Machine-learning estimates, not calculations

wurtzite gallium mononitride [#186], Lu incorporated on the Ga sublattice adjacent to Y incorporated on the Ga sublattice by surrogate HSE06 -> binding energy (positive if they attract) (between neutral defects) -0.07 eV
monoclinic HfO2 [P21/c], I on O's site next to Ti on Hf's site by estimated HSE06 -> binding energy (positive if they attract) (I_O(+7) + Ti_Hf(0) → I_O–Ti_Hf(+7)) 1.06 eV